Estimated by a model fitted to DFT

ML-predicted r2SCAN+rVV10 gives I4/mmm WSi2(110) grown on I4/mmm Tb2O2Te(103) (remark: this method failed a lab check: work of separation) a work of separation of 1.5 J/m^2. ML-predicted r2SCAN+rVV10 gives C2/m TaTe2(20-1) on I4/mcm Ni2B(211) a work of separation of 1.2 J/m^2. ML-predicted r2SCAN+rVV10 gives I-4 Cu2ZnGeTe4(001) on Pnnm OsP2(101) a work of separation of 1.5 J/m^2. ML-predicted r2SCAN+rVV10 gives Pnma Ni3B(010) grown on P6_3/mmc Pt2B(0001) a work of separation of 4.4 J/m^2. ML-predicted r2SCAN+rVV10 predicts that P2_1/m ZrTe3(001) grown on P4_2/ncm AuBr(001) (remark: this method failed a lab check: work of separation) has a work of separation of 0.2 J/m^2. ML-predicted r2SCAN+rVV10 predicts that Pmc2_1 AlInN2(010) [wurtzite (10-10)] grown on P2/c InTaO4(010) has a work of separation of 2.3 J/m^2. ML-predicted r2SCAN+rVV10 gives Fm-3m Ag(100) grown on Cmce Ba2PdF6(100) (remark: this method failed a lab check: work of separation) a work of separation of 0.6 J/m^2. ML-predicted r2SCAN+rVV10 predicts that I4/mmm TiGa3(101) on P63/mmc Ho(0001) has a work of separation of 3.1 J/m^2. ML-predicted r2SCAN+rVV10 gives Fd-3m Bi2Ir2O7(111) grown on P-62m CaAgAs(10-10) (remark: this method failed a lab check: work of separation) a work of separation of 1.8 J/m^2. ML-predicted r2SCAN+rVV10 gives P2_1/m ZrSe3(101) grown on Pnma YScO3(001) a work of separation of 0.8 J/m^2. ML-predicted r2SCAN+rVV10 gives P4_2/mnm IrO2(100) grown on P6/mmm ZrB2(0001) a work of separation of 6.1 J/m^2. ML-predicted r2SCAN+rVV10 predicts that Pd2Si(10−11) with a Ru(0001) overlayer (remark: this method has passed no lab check, and failed one on pairs that react) has a work of separation of 3.6 J/m^2. ML-predicted r2SCAN+rVV10 predicts that P6/mmm TaB2(10-12) grown on P4/nmm CaHBr(001) (remark: this method failed a lab check: work of separation) has a work of separation of 0.5 J/m^2. ML-predicted r2SCAN+rVV10 predicts that P63/mmc Mg(10-11) on I4/mcm Ta2Ni(101) has a work of separation of 2.9 J/m^2. ML-predicted r2SCAN+rVV10 gives P6/mmm YSi2(11-20) grown on P6/mmm YGa2(10-11) a work of separation of 1.7 J/m^2. ML-predicted r2SCAN+rVV10 gives I4/m Nb5Te4(110) grown on P6/mmm BaAg5(10-10) a work of separation of 1.1 J/m^2. ML-predicted r2SCAN+rVV10 gives P6_3/mmc TlInS2(0001) grown on F-43m ZnS(111)A a work of separation of 0.3 J/m^2. ML-predicted r2SCAN+rVV10 gives I41/amd YSi2(101) on R3m BaTiO3(11-20) (remark: this method failed a lab check: work of separation) a work of separation of 1.2 J/m^2. ML-predicted r2SCAN+rVV10 gives P4_12_12 Ti5Si4(101) grown on Fm-3m Li3Sb(110) (remark: this method failed a lab check: work of separation) a work of separation of 1.6 J/m^2. ML-predicted r2SCAN+rVV10 predicts that P42/mnm TaO2(110) on C2/m TaSb2(20-1) has a work of separation of 1 J/m^2. ML-predicted r2SCAN+rVV10 predicts that Im-3m W(100) grown on Pnma BiCuS2(001) (remark: this method failed a lab check: work of separation) has a work of separation of 3.2 J/m^2. ML-predicted r2SCAN+rVV10 predicts that Fm-3m Pd(100) grown on Pm-3m LaPd3(100) has a work of separation of 3.6 J/m^2. ML-predicted r2SCAN+rVV10 gives I-42d MgGeAs2(100) grown on I-42d CdGeAs2(100) a work of separation of 1.1 J/m^2. ML-predicted r2SCAN+rVV10 gives R-3c GaF3(0001) on P-1 In4Sn3O12(001) a work of separation of 1.4 J/m^2.